Estimated by a model fitted to DFT

crystal & space group & case & method & remark & result \\
\hline
rhombohedral LaAlO3 & - & nearest-neighbour pair of a single Zr atom replacing La and Sr at a site normally held by La & ML-HSE06 & shallow levels aren't counted & +1/0 level relative to the VBM 0.21 eV \\
crystalline InGaZnO4, with Ga and Zn ordered in rows & - & Mg-on-In substitution and substitutional Al on the Ga site on neighbouring sites & estimated HSE06 & shallow levels aren't counted & thermodynamic 0/-1 level above the valence band 0.47 eV \\
monoclinic HfO2 & P21/c & Mo on Hf's site next to S on O's site & ML-predicted HSE06 & shallow levels aren't counted & +1/0 thermodynamic level below the CBM 2.61 eV \\
α-quartz SiO2 & P3221 & first-neighbour pair formed by substitutional Re on the Si site and C substituting for Si & ML-estimated HSE06 & - & binding energy when E_F lies at mid-gap 0.74 eV \\
bulk 2H-WS2 & - & K on W's site next to Ti on W's site & estimated HSE06 & shallow levels aren't counted & transition level above valence band (-1/-2) 0.91 eV \\
diamond-cubic Ge & Fd-3m & C on Ge's site next to F on Ge's site & surrogate HSE06 & - & binding energy (positive if they attract) (C_Ge(0) + F_Ge(-1) + 2 e⁻ → C_Ge–F_Ge(-3)) 0.93 eV \\
hexagonal La2O3 & - & F on the O site next to an In_La substitution & estimated HSE06 & shallow levels aren't counted & thermodynamic +1/-1 level above the valence band 4.49 eV \\
TaC & - & Au(C) diffusing via V(C), rock-salt & estimated r2SCAN & - & rate-limiting migration barrier 3.88 eV \\